Neural-network predictions for possibly hypothetical materials (not simulated directly)

[ML-r2SCAN+rVV10] amorphous Si0.74Y0.18Al0.08O1.36N0.34 (remark: a learned potential made the glass): E = 105 GPa
[ML-r2SCAN meta-GGA] amorphous Co61Ta31W8 (remark: a learned potential made the glass; the modulus is about 15% above a fully relaxed glass's): E = 172 GPa